Provenance: each value below was estimated by a machine-learned model emulating the named method, and none was calculated or measured. Some random noise has been added.

If ML-estimated r2SCAN+rVV10 is used for W(110) on rock salt-type TaN(001) with Mn at a dose of 1.0e15 cm^-2 where the two meet (remark: this method has passed no lab check, and failed one on pairs that react), the resulting relaxed work of adhesion is 4.62 J/m².
We report the ML-estimated r2SCAN+rVV10 impurity-modified work of separation for Hf-ended orthorhombic perovskite-type SrHfO3(101) covered first with O at an areal density of 10.5 nm^-2 and then with RuAl(110) (remark: this method failed a lab check: a work of adhesion's change between two substrates) as about 1.49 J/m².
In the ML-estimated r2SCAN+rVV10 description of an interface holding Al at 7.3 atoms per nm² between TiN(001) and La-ended X1 oxyorthosilicate-type La2SiO5(010) (remark: this method failed a lab check: a work of adhesion's change between two substrates), the interfacial work of separation is 1.07 J/m2.
The short answer is that the ML-estimated r2SCAN relaxed separation work (lower of the values for leaving the impurity on the film or on the substrate) for SrMoO3(110) (cubic perovskite structure) coated with Pd(001), with 10.1 atoms/nm² of Al at the boundary (remark: not checked against measurements) is 2.14 J/m2.
For reference, the ML-estimated r2SCAN+rVV10 relaxed separation work (lower of the values for leaving the impurity on the film or on the substrate) for the CuZn(110)-on-molybdenum disilicide-type WSi2(001) interface carrying N impurities at 8.1e14 cm⁻² (remark: this method has passed no lab check, and failed one on pairs that react) is 1.9 J/m2.
